These calculated values have been blurred a little, so none is exact

At the approximate HSE level, a defect pair of a Cu interstitial and a Sn substitutional on Si in alpha-quartz SiO2 shows a trap level Et − Ev (1+/2+) of 2.01 eV.
At the approximate HSE level, a defect pair of a S substitutional on O and an In substitutional on Hf in monoclinic HfO2 (remark: In_Hf–S_O(+5) can rearrange into a lower defect; In_Hf–S_O(+5) may not be converged; a level of In_Hf–S_O may be missing) shows a trap level Et − Ev (3+/5+) of 1.13 eV.
At the approximate HSE level, interstitial H next to interstitial O in 4H-SiC (space group P63mc) shows a trap level Et − Ev (1-/1+) of 2.48 eV.